Machine-learning estimates, not calculations

formula; symmetry; case; functional; remark; result
4H-carborundum; -; Sb_Si-C_Si complex; surrogate DFT-HSE06; shallow levels aren't counted; transition level (+/−) above Ev 3.12 eV
beta-trisilicon tetranitride; -; Zn_Si-O_N complex; ML-DFT-HSE06; shallow levels aren't counted; transition level (−/3−) above Ev 5.46 eV
hexagonal boron nitride; -; Y_B-Lu_B complex; ML-estimated DFT-HSE06; shallow levels aren't counted; acceptor level (0/−) above Ev 4.93 eV
2H-moly disulfide; P63/mmc; vanadium at an interstitial site adjacent to a Nb dopant on a Mo site; ML-estimated DFT-HSE06; shallow levels aren't counted; donor level (+/0) above Ev 1.23 eV
corundum (aluminum(III) oxide); -; C_i-Be_Al complex; surrogate DFT-HSE06; shallow levels aren't counted; donor level (+/0) above Ev 3.42 eV
monoclinic HfO2; P21/c; interstitial Na next to interstitial Na; ML-DFT-HSE06; shallow levels aren't counted; acceptor level (0/−) above Ev 5.69 eV
rutile titanium(IV) oxide; P42/mnm; Sb_Ti-S_O complex; ML-DFT-HSE06; shallow levels aren't counted; transition level (5+/3+) above Ev 1.22 eV
diamond cubic Si; Fd-3m; Ag on Si's site next to S on Si's site; estimated DFT-HSE06; shallow levels aren't counted; acceptor level (0/−) above Ev 0.94 eV